Learned estimates of DFT results for materials that may not exist (not calculations)

HfNbAl(001) surface (No. 139) by ML-r2SCAN -> surface energy γ 1.78 J m⁻²
NaNO (No. 14), chlorine substituting for oxygen (Cl_O) by ML-r2SCAN with HSE06 band edges (remark: further charges may be stable) -> (+/0) defect level above the top of the valence band 1.48 eV
PbTa₃S₆ (No. 193) by ML-r2SCAN -> bulk resistivity at room temperature 71 μΩ·cm
PdTi₁₅O₃₂ (No. 1), neutral oxygen vacancy defect (v_O), at the O-rich extreme by ML-r2SCAN -> E_form 1.49 eV